Estimates, from a fitted model

Table. ML-estimated phonon thermal conductivity [W/(m K)].
Cs3SnB7 = 3.81
Ba0.92Fe4Sb11.99Bi0.05 = 1.89
Nb6YbSb2 = 6.4
Sr2Mg6ZnSb6 = 1.81
Yb5Sb2Sn6 = 1.73
MgGeSb2 = 6.3
Ba0.98Fe4Sb10.872As1.208 = 1.90
LuK3 = 1.04